Machine-learning estimates, not calculations

## palladium(110)/silver sulfate (011) interface
ML-predicted r²SCAN+rVV10 results
remark: this method failed a lab check: work of separation
work of separation: 1.63 J/m²

## titanium silicon carbide (0001)/indium disilicate (110) interface
ML-predicted r²SCAN+rVV10 results
remark: this method failed a lab check: work of separation
work of separation: 3.66 J/m²

## zinc(0001)/platinum monogermanide (011) interface
ML-predicted r²SCAN+rVV10 results
work of separation: 1.46 J/m²

## dimolybdenum nitride (001)/calcium bromide (100) interface
ML-predicted r²SCAN+rVV10 results
remark: this method failed a lab check: work of separation
work of separation: 0.61 J/m²

## tungsten disilicide (001)/yttrium dodecaboride (100) interface
ML-predicted r²SCAN+rVV10 results
work of separation: 3.21 J/m²

## boron arsenide (110)/iron(II) fluoride (001) interface
ML-predicted r²SCAN+rVV10 results
work of separation: 0.91 J/m²

## SrNbO₃(101)/triclinic HZO(001) [baddeleyite (001)] interface
ML-predicted r²SCAN+rVV10 results
remark: this method failed a lab check: work of separation
work of separation: 1.56 J/m²

## Ti₂AlC(0001)/dicalcium stannide (001) interface
ML-predicted r²SCAN+rVV10 results
remark: this method failed a lab check: work of separation
work of separation: 1.97 J/m²